Within ML-hybrid DFT (HSE06), Ba3RhAs3 (space group C2/m) is found to have a predicted VBM–CBM gap of 0.00 eV.
Within ML-DFT (r2SCAN), La2YCu2Ga2 (space group R-3m) is found to have a ΔHf of -0.44 eV per atom.
CaBe7Si2P8 (201) (space group Pmc21) (from the bulk band edges) was studied in ML-r2SCAN+rVV10, where its ionisation energy equals 4.83 eV.
Hg0.5625Cd0.4375Se/CdS0.25Se0.625Te0.125 on MgSe0.1875Te0.8125(110) was studied in ML-HSE06 + SOC (remark: this method failed a lab check), where its conduction band discontinuity ΔEc (positive if higher in the second layer) equals 0.68 eV.
RbTiIO6 (space group P312) was studied in ML-DFT (r2SCAN), where its incompressibility equals 54 GPa.
Lu6In5BO18 (space group Cm) was studied in ML-DFT (r2SCAN), where its me* equals 0.40 mₑ.
Within ML-DFT (r2SCAN), MgTaNiO4 (space group Cmcm) is found to have a predicted VBM–CBM gap of 0.07 eV.
A neutral O vacancy in FrAcO2 (space group P63/mmc) (O-rich) was studied in ML-DFT (r2SCAN), where its defect formation enthalpy ΔHf equals 6.26 eV.
La3YPb4 (space group Cmmm) was studied in ML-r2SCAN+rVV10, where its modulus of rigidity equals 24.8 GPa.
Within ML-DFT (r2SCAN), GaAg2Al (space group I4/mmm) is found to have a modulus of rigidity of 19.1 GPa.
Mn2SO6 (space group P3c1) was studied in ML-r2SCAN+U, where its modulus of rigidity equals 29.8 GPa.
bilayer CrSiTe3 was studied in ML-r2SCAN+rVV10 (remark: this method failed a lab check), where its reversible work of separation per unit interface area equals 0.274 J/m^2.